Surrogate-model predictions

formula & theory & remark & interfacial work of separation [J/m^2] \\
\hline
film of Ti3AlC (111) on V6C5 (0001) & estimated r²SCAN+rVV10 & - & 6 \\
film of Ir4Si5 (001) on Pd2B (110) & estimated r²SCAN+rVV10 & - & 2.9 \\
film of SmSF (001) on WS2 (0001) & estimated r²SCAN+rVV10 & - & 0.3 \\
Pm-3m ThTe(110) on Pm-3m YbIn(111) & estimated r²SCAN+rVV10 & - & 1.5 \\
film of Ti3InN (100) on In (110) & estimated r²SCAN+rVV10 & - & 2.2 \\
I4/m Hf5Te4(110) on P-3m1 PtSe2(0001) & estimated r²SCAN+rVV10 & - & 0.7 \\
film of TiAl (110) on HfTe3 (001) & estimated r²SCAN+rVV10 & - & 1.4 \\
film of YPt2 (110) on VNi3 (001) & estimated r²SCAN+rVV10 & - & 4.1 \\
film of NbP (001) on AgAlTe2 (101) & estimated r²SCAN+rVV10 & this method failed a lab check: work of separation & 2.4 \\
film of V3Sn (111) on TiTe2 (0001) & estimated r²SCAN+rVV10 & - & 1.7 \\
film of CaGeN2 (001) on Ge (110) & estimated r²SCAN+rVV10 & - & 1.7 \\
film of XeF2 (101) on ZnSnF6 (01-12) & estimated r²SCAN+rVV10 & - & 0.3 \\